Output of a DFT surrogate (not simulated directly):

| Crystal | Space group | Case | Method | Formation energy of a pair of neighbouring anti-site defects [eV] |
|---|---|---|---|---|
| Fr4KLiFe2F12 | R-3m | Fr and K on each other's sites, charge: 0 | ML-r2SCAN+U | 0.9 |
| Ga3Fe | P6_3/mmc | Ga_Fe–Fe_Ga double antisite, charge: 0 | ML-r2SCAN | 1.6 |
| Pd6AuAs | C2/m | As_Au–Au_As double antisite, charge: 0 | ML-r2SCAN | 0.6 |
| Ru3Pt7 | Im-3m | Ru and Pt on each other's sites, charge: 0 | ML-r2SCAN | 0.0 |
| AlPuO3 | Pm-3m | Pu_Al–Al_Pu double antisite, charge: 0 | ML-r2SCAN | 5.0 |
| platinum disulphide (PtS2) | R-3m | Pt_S–S_Pt double antisite, charge: 0 | ML-r2SCAN+rVV10 | 3.5 |
| Co3CrN4 | I-42m | Co_N–N_Co double antisite, charge: 0 | ML-r2SCAN | 4.5 |
| RbWSbO6 | P4_122 | Rb_Sb–Sb_Rb double antisite, charge: 0 | ML-r2SCAN | 5.9 |
| BMo3Se3 | P6_3/m | B_Mo–Mo_B double antisite, charge: 0 | ML-r2SCAN+rVV10 | 5.7 |
| MnGa4Al3 | P4/mmm | Al_Mn–Mn_Al double antisite, charge: 0 | ML-r2SCAN | 0.7 |
| S7Pt | Fm-3m | Pt and S on each other's sites, charge: 0 | ML-r2SCAN | 2.2 |
| ordered Si0.25Sn0.75O2 | Immm | Sn_Si–Si_Sn double antisite, charge: 0 | ML-r2SCAN | -0.3 |